rhombohedral K5Mn4SbGa2S8 (space group R-3m, No. 166); ML-r2SCAN+rVV10; estimated bandgap 1.17 eV
cubic ordered BeTe0.75Se0.25 (space group P-43m, No. 215), Te interstitial (Te_i); ML-HSE06 (remark: further charges may be stable); donor level (0/+) above E_v 0.45 eV
monoclinic Tl2Mg3Se4 (space group C2/c, No. 15); ML-r2SCAN+rVV10; CBM effective mass 0.44 m0
(211) orthorhombic K2ZnGeS4 surface (space group Pmn2_1, No. 31); ML-RPBE; RPBE adsorption energy of N 2.08 eV
tetragonal La2YCuTe5 (space group P-42m, No. 111); ML-r2SCAN+rVV10; direction-averaged phonon thermal conductivity of the isotopically pure crystal at 300 K from the Boltzmann transport equation with r2SCAN 1.31 W/m·K
InP/GaAs1−xSbx (x = 0.6875) heterojunction on a (001) InP substrate; ML-HSE06 + spin-orbit coupling (remark: this method failed a lab check); E_c(GaAs0.3125Sb0.6875) - E_c(InP) 0.26 eV
PbSnO3/CaHfxTi1−xO3 (x = 0.75) heterojunction on a (001) PbHfO3 substrate; an ML model of a dielectric-dependent hybrid + spin-orbit coupling (remark: this method failed a lab check); E_v(PbSnO3) - E_v(CaHf0.75Ti0.25O3) 0.79 eV
Cu(111) on Nb-ended NbB2(0001) (aluminium diboride structure); ML-r2SCAN+rVV10 (remark: this method failed a lab check); ideal work of separation 4.31 J m⁻²
triclinic C14H30N8O4Pt (space group P-1, No. 2), substitutional Au on the C site (Au_C); ML-r2SCAN with HSE06 band edges (remark: further charges may be stable); donor level (0/+) above E_v 0.85 eV
La4Mg2NbV (space group P-3); ML-r2SCAN; estimated bandgap 0.00 eV
P42/mnm MnF2(110) on Pm-3m ScF3(110), fit 2; ML-r2SCAN+rVV10 with HSE06 band edges; E_v(MnF2) - E_v(ScF3) 3.75 eV
monoclinic NbCr3Al (space group Cm, No. 8); ML-r2SCAN; elastic shear modulus 92 GPa
monoclinic LaY7O12 (space group C2/c, No. 15), substitutional Mg on the Y site (Mg_Y); ML-HSE06 (remark: further charges may be stable); acceptor level (-/0) above E_v 0.89 eV
trigonal Na12Eu8Tl5 (space group P-3, No. 147); ML-OFR2; estimated bandgap 0.00 eV
amorphous La84Fe16 oxide; ML-r2SCAN with HSE06's shift (remark: a learned potential made the glass; this method failed a lab check); estimated E_g (Tauc) 4.39 eV
KSr2Ir (space group R-3m), (10-11) surface; ML-r2SCAN+rVV10; work function 2.35 eV